{"formula": "GaAlO3", "sg": "C2/m", "case": "Mg on Ga's site", "xc": "ML-DFT-HSE06", "remark": "further charges may be stable", "acceptor level (−/0) above E_v [eV]": 0.83}
{"formula": "SnPb₇Te₈", "sg": "Fm3̄m, cubic", "case": "Cr-for-Sn substitution (Cr_{Sn})", "xc": "ML-r2SCAN+rVV10 with HSE06 band edges", "remark": "further charges may be stable", "acceptor level (−/0) above E_v [eV]": 0.43}
{"formula": "MgHgZn2S4", "sg": "I-42m", "case": "Br on S's site", "xc": "ML-r2SCAN with HSE06 band edges", "remark": "further charges may be stable", "acceptor level (−/0) above E_v [eV]": 2.56}
{"formula": "RbMgF3", "sg": "P63/mmc", "case": "Ca on Mg's site", "xc": "ML-DD-RSH-CAM", "remark": "further charges may be stable", "acceptor level (−/0) above E_v [eV]": 9.34}
{"formula": "SrB4S7", "sg": "Pmn21", "case": "Ni on Sr's site", "xc": "ML-DFT-HSE06", "remark": "further charges may be stable", "acceptor level (−/0) above E_v [eV]": 1.83}
{"formula": "ScAgSrS₃", "sg": "P2₁/m, monoclinic", "case": "Ag on the Sr site (Ag_{Sr})", "xc": "ML-DFT-HSE06", "remark": "further charges may be stable", "acceptor level (−/0) above E_v [eV]": 0.01}
{"formula": "Sr₅P₈", "sg": "C2/m, monoclinic", "case": "Sr-site vacancy (V_{Sr})", "xc": "ML-r2SCAN with HSE06 band edges", "remark": "further charges may be stable", "acceptor level (−/0) above E_v [eV]": 0.30}
{"formula": "Fr2RuF6", "sg": "P-3m1", "case": "Fr on Ru's site", "xc": "ML-DD-RSH-CAM", "remark": "further charges may be stable", "acceptor level (−/0) above E_v [eV]": 3.25}
{"formula": "Cs2NaScF6", "sg": "Fm-3m", "case": "Ho on Na's site", "xc": "ML-r2SCAN with HSE06 band edges", "remark": "further charges may be stable; 4f levels left out", "acceptor level (−/0) above E_v [eV]": 8.31}
{"formula": "Mg₈B₅N₁₀I", "sg": "Imma, orthorhombic", "case": "Si-for-B substitution (Si_{B})", "xc": "ML-r2SCAN with HSE06 band edges", "remark": "further charges may be stable", "acceptor level (−/0) above E_v [eV]": 3.03}
{"formula": "ZnBeTe2", "sg": "Pmn21", "case": "Li on Zn's site", "xc": "ML-r2SCAN+rVV10 with HSE06 band edges", "remark": "further charges may be stable", "acceptor level (−/0) above E_v [eV]": 0.04}
{"formula": "Al₂Na₂TeC₃", "sg": "C2, monoclinic", "case": "Na-site vacancy (V_{Na})", "xc": "ML-DD-RSH-CAM", "remark": "further charges may be stable", "acceptor level (−/0) above E_v [eV]": 0.23}
{"formula": "Ag3NSeO3", "sg": "R3c", "case": "C on N's site", "xc": "ML-r2SCAN with HSE06 band edges", "remark": "further charges may be stable", "acceptor level (−/0) above E_v [eV]": 1.26}
{"formula": "BiCoTh", "sg": "F4̄3m, cubic", "case": "Bi on the Co site (Bi_{Co})", "xc": "ML-r2SCAN+rVV10 with HSE06 band edges", "remark": "further charges may be stable", "acceptor level (−/0) above E_v [eV]": 0.93}
{"formula": "Nb₂Cs₈O₉", "sg": "P1̄, triclinic", "case": "O-site vacancy (V_{O})", "xc": "ML-r2SCAN with HSE06 band edges", "remark": "further charges may be stable", "acceptor level (−/0) above E_v [eV]": 4.27}
{"formula": "Ga₂GeTe", "sg": "I4̄2d, tetragonal", "case": "Mg-for-Ga substitution (Mg_{Ga})", "xc": "ML-DD-RSH-CAM", "remark": "further charges may be stable", "acceptor level (−/0) above E_v [eV]": 0.09}
{"formula": "ordered In₀.₁₂₅Ga₀.₈₇₅As", "sg": "F4̄3m, cubic", "case": "Mg-for-Ga substitution (Mg_{Ga})", "xc": "ML-DFT-HSE06", "remark": "further charges may be stable", "acceptor level (−/0) above E_v [eV]": 0.03}
{"formula": "SnZn₂Se₄", "sg": "I4̄, tetragonal", "case": "N-for-Se substitution (N_{Se})", "xc": "ML-r2SCAN+rVV10 with HSE06 band edges", "remark": "further charges may be stable", "acceptor level (−/0) above E_v [eV]": 0.70}
{"formula": "Ba₂OTe", "sg": "P4/nmm, tetragonal", "case": "N-for-Te substitution (N_{Te})", "xc": "ML-DFT-HSE06", "remark": "further charges may be stable", "acceptor level (−/0) above E_v [eV]": 2.03}
{"formula": "Ge4Se9", "sg": "Pca21", "case": "N on Se's site", "xc": "ML-r2SCAN+rVV10 with HSE06 band edges", "remark": "further charges may be stable", "acceptor level (−/0) above E_v [eV]": 1.03}
{"formula": "Al₂InAs₃", "sg": "Cc, monoclinic", "case": "Mg-for-Al substitution (Mg_{Al})", "xc": "ML-r2SCAN+rVV10 with HSE06 band edges", "remark": "further charges may be stable", "acceptor level (−/0) above E_v [eV]": 0.03}
{"formula": "Bi₂Ca₂O₇", "sg": "C2/c, monoclinic", "case": "F-for-O substitution (F_{O})", "xc": "ML-DD-RSH-CAM", "remark": "further charges may be stable", "acceptor level (−/0) above E_v [eV]": 2.72}
{"formula": "ordered ZnTe₀.₂₅Se₀.₇₅", "sg": "P4̄3m, cubic", "case": "Ta-for-Zn substitution (Ta_{Zn})", "xc": "ML-r2SCAN+rVV10 with HSE06 band edges", "remark": "further charges may be stable", "acceptor level (−/0) above E_v [eV]": 2.23}
{"formula": "GaZnAsS", "sg": "R3m, rhombohedral", "case": "C-for-As substitution (C_{As})", "xc": "ML-DFT-HSE06", "remark": "further charges may be stable", "acceptor level (−/0) above E_v [eV]": 0.02}